Machine-learning estimates, not calculations

[ML-estimated r²SCAN+rVV10] YCu5(10-10)/SiO2(001) [I-42d] (remark: this method failed a lab check: work of separation): interfacial work of separation = 2.71 J m-2
[ML-estimated r²SCAN+rVV10] Pt2B(10-10)/ScAl3(111): interfacial work of separation = 3.61 J m-2